Estimated by a model fitted to DFT

SmRh (110) [Pm-3m]/YTaO4 (001) [P2/c] junction | ML-r2SCAN+rVV10 (remark: this method failed a lab check: work of separation) | work of separation 1.6 J/m²
Cs2GeF6 (111) [Fm-3m]/RbI (100) [Fm-3m] junction | ML-r2SCAN+rVV10 | work of separation 0.2 J/m²
Pm-3m HfRu(110) on Im-3m Ra(110) | ML-r2SCAN+rVV10 | work of separation 1.8 J/m²
BaAg2 (011) [Imma]/PrB6 (111) [Pm-3m] junction | ML-r2SCAN+rVV10 | work of separation 1.1 J/m²
LaNi2 (110) [Fd-3m]/RbLuSe2 (10-14) [R-3m] junction | ML-r2SCAN+rVV10 (remark: this method failed a lab check: work of separation) | work of separation 0.8 J/m²
Pm-3m Ti3AlN(110) on F-43m TiPtGe(110) | ML-r2SCAN+rVV10 (remark: this method failed a lab check: work of separation) | work of separation 4 J/m²
IrO2 (101) [P42/mnm]/Lu2Si2O7 (010) [C2/m] junction | ML-r2SCAN+rVV10 (remark: this method failed a lab check: work of separation) | work of separation 1.1 J/m²
Fm-3m Ac(111) on Pnma SrY2O4(100) | ML-r2SCAN+rVV10 (remark: this method failed a lab check: work of separation) | work of separation 1.2 J/m²
I4/mmm WSi2(001) on P63mc CdSe(11-20) | ML-r2SCAN+rVV10 (remark: this method failed a lab check: work of separation) | work of separation 1 J/m²
ScPt (110) [Pm-3m]/Cu3Al (100) [Pmmn] junction | ML-r2SCAN+rVV10 | work of separation 2.9 J/m²
P21212 Pd7Se4(100) on Im-3m Fe(100) | ML-r2SCAN+rVV10 | work of separation 2.7 J/m²
MoP (0001) [P-6m2]/Pd2Si (0001) [P-62m] junction | ML-r2SCAN+rVV10 | work of separation 4.4 J/m²
Hf2N2S (0001) [P-3m1]/LuVO4 (100) [I41/amd] junction | ML-r2SCAN+rVV10 | work of separation 1 J/m²
R3m BaTiO3(11-20) on I4/mmm CaO2(001) | ML-r2SCAN+rVV10 | work of separation 0.9 J/m²
Fm-3m ThGe(100) on Fm-3m PbSe(100) | ML-r2SCAN+rVV10 (remark: this method failed a lab check: work of separation) | work of separation 1.6 J/m²
TiRe (100) [Pm-3m]/TiO2 (100) [P42/mnm] junction | ML-r2SCAN+rVV10 (remark: this method failed a lab check: work of separation) | work of separation 2.5 J/m²
MoO2 (001) [P42/mnm]/PdCoO2 (0001) [R-3m] junction | ML-r2SCAN+rVV10 | work of separation 2.8 J/m²
Li (100) [Im-3m]/MgPd (110) [Pm-3m] junction | ML-r2SCAN+rVV10 | work of separation 1.6 J/m²
NbO (100) [Pm-3m]/TaB2 (10-11) [P6/mmm] junction | ML-r2SCAN+rVV10 | work of separation 3.7 J/m²
LaPt2 (110) [Fd-3m]/Sr3V2O8 (01-12) [R-3m] junction | ML-r2SCAN+rVV10 (remark: this method failed a lab check: work of separation) | work of separation 1.5 J/m²
MoN (10-10) [P63mc]/Ba2Nb5O9 (001) [P4/mmm] junction | ML-r2SCAN+rVV10 | work of separation 2.1 J/m²
Pd3Sn (110) [Pm-3m]/NbIr3 (111) [Pm-3m] junction | ML-r2SCAN+rVV10 | work of separation 3.8 J/m²
film of Os (0001) on MoN (10−11) | ML-r2SCAN+rVV10 (remark: this method has passed no lab check, and failed one on pairs that react) | work of separation 4.6 J/m²
Ti3B4 (001) [Immm]/Cr5B3 (101) [I4/mcm] junction | ML-r2SCAN+rVV10 | work of separation 4.6 J/m²
film of Hf (0001) on Sb2O3 (100) | ML-r2SCAN+rVV10 (remark: this method failed a lab check: a work of adhesion's change between two substrates) | work of separation 1.3 J/m²
P6/mmm YSi2(10-11) on P63mc AlN(11-20) | ML-r2SCAN+rVV10 (remark: this method failed a lab check: work of separation) | work of separation 1.5 J/m²
Ta (111) [Im-3m]/Cr3C2 (001) [Pnma] junction | ML-r2SCAN+rVV10 | work of separation 4.7 J/m²
Ni (111) [Fm-3m]/Ba2BiSbO6 (0001) [R-3] junction | ML-r2SCAN+rVV10 (remark: this method failed a lab check: work of separation) | work of separation 0.7 J/m²
Pt2B (0001) [P63/mmc]/ZrNi3 (10-10) [P63/mmc] junction | ML-r2SCAN+rVV10 | work of separation 4.5 J/m²
Mo2C (010) [Pbcn]/Cs2GeF6 (111) [Fm-3m] junction | ML-r2SCAN+rVV10 (remark: this method failed a lab check: work of separation) | work of separation 0.5 J/m²
P63/mmc Ti2GaN(0001) on P63/mmc WS2(0001) | ML-r2SCAN+rVV10 (remark: this method failed a lab check: work of separation) | work of separation 1.8 J/m²
NbPd3 (112) [I4/mmm]/CaTiO3 (001) [Pnma] junction | ML-r2SCAN+rVV10 (remark: this method failed a lab check: work of separation) | work of separation 1.9 J/m²